Estimates from a network trained on simulations (not first-principles results):

We ran ML-r2SCAN on Tc₂RaO₈ (C2/m, monoclinic) and found that its effective mass (holes) is 5.1 m0.
We ran ML-r2SCAN on Mn₃K₂CsSe₆O₂₄ (P-1, triclinic) and found that its effective mass (holes) is 18.1 m0.
When Ga₂V₃Nb₃O₁₈ (P1, triclinic) is calculated with ML-r2SCAN, the effective mass (holes) is 7.5 m0.
When TiMg₄K₂F₁₄ (C2/m, monoclinic) is calculated with ML-r2SCAN, the effective mass (holes) is 14.2 m0.
When C20H23N3Pt6S2 (P1) is calculated with ML-r²SCAN+rVV10, the effective mass (holes) is 4.5 m0.
When RuBi₂TcCa₂O₁₂ (P312, trigonal) is calculated with ML-r2SCAN, the effective mass (holes) is 4.9 m0.
When BeTi₁₂NaPO₂₉ (P4/mmm, tetragonal) is calculated with ML-r2SCAN, the effective mass (holes) is 3.5 m0.
When AgKGeSe₃ (P2₁/m, monoclinic) is calculated with ML-r²SCAN+rVV10, the effective mass (holes) is 0.90 m0.
When UPbCu₂Se₄ (P2/m, monoclinic) is calculated with ML-r2SCAN, the effective mass (holes) is 0.97 m0.
When GeSb₄Te₇ (P-3m1, trigonal) is calculated with ML-r²SCAN+rVV10, the effective mass (holes) is 0.144 m0.
We ran ML-r2SCAN on Tl₆PoO₆ (R-3, rhombohedral) and found that its effective mass (holes) is 1.93 m0.
When NiIn₂O₆ (Pnnm, orthorhombic) is calculated with ML-r²SCAN+U, the effective mass (holes) is 3.3 m0.
When C18H36Cr2O18S6 (P-1) is calculated with ML-r²SCAN+rVV10, the effective mass (holes) is 18.1 m0.
We ran ML-r²SCAN+rVV10 on K3RbTb4Ge4S16 (P21) and found that its effective mass (holes) is 2.29 m0.
We ran ML-r²SCAN+U on RaMn₂(AsO₄)₂·H₂O (C2, monoclinic) and found that its effective mass (holes) is 9.2 m0.
We ran ML-r2SCAN on ZnAg₆F₈ (R-3, rhombohedral) and found that its effective mass (holes) is 13.4 m0.
We ran ML-r²SCAN+rVV10 on Pb₅H₁₃KTa₂O₉P₂ (P-1, triclinic) and found that its effective mass (holes) is 2.00 m0.
We ran ML-r²SCAN+rVV10 on Na₂CsAsO₄ (P2₁/m, monoclinic) and found that its effective mass (holes) is 7.3 m0.
We ran ML-r2SCAN on Cs2InAsTe (Ima2) and found that its effective mass (holes) is 1.41 m0.
When Sc₂Ta₂Ge₂WO₁₅ (P2₁/m, monoclinic) is calculated with an ML model of a calculation of effective masses (r²SCAN on HSE06's structure, without spin-orbit coupling), the average effective mass of holes is 3.8 m0.
We ran ML-r2SCAN on Zr₃Ga₄O₁₂ (P4/nbm, tetragonal) and found that its effective mass (holes) is 4.5 m0.
When K4IrO5 (I4) is calculated with ML-r2SCAN, the effective mass (holes) is 33 m0.
When ordered BiSI₀.₅Cl₀.₅ (Pmm2, orthorhombic) is calculated with ML-r²SCAN+rVV10, the effective mass (holes) is 0.76 m0.
When Na8TiP4 (Fd-3m) is calculated with ML-r2SCAN, the effective mass (holes) is 2.67 m0.